Q: What does ML-r²SCAN+rVV10 give for SnRuFeZn (F-43m)?
A: The bulk elastic modulus is 159 GPa.

Task: estimate the ML-DD-RSH-CAM result for Si28B4C31 (P-43m).
Answer: predicted electronic band gap 2.50 eV

Q: What does ML-r²SCAN with HSE06 band edges give for lithium in an interstitial position in SnZn2O4 (Cmmm) (remark: further charges may be stable)?
A: The (+1/0) defect level above the top of the valence band is 2.45 eV.

Task: estimate the ML-r²SCAN result for Sr3Hf7GaTe12Pd40 (Pm).
Answer: bare plasma frequency ω_pl 1.99 eV

Task: estimate the ML-HSE06 result for BiZr2LaF14 (Fdd2).
Answer: predicted electronic band gap 7.37 eV

Task: estimate the ML-r²SCAN result for ScB12 on AlAs(110).
Answer: interfacial energy 1.75 J/m²

Q: What does ML-HSE06 give for Au2Ca4Si2O11 (C2)?
A: The predicted electronic band gap is 3.45 eV.

Task: estimate the ML-r²SCAN result for BiTa on an amorphous SiO2 substrate (remark: a learned potential made the glass).
Answer: rigid work of separation 0.07 J/m²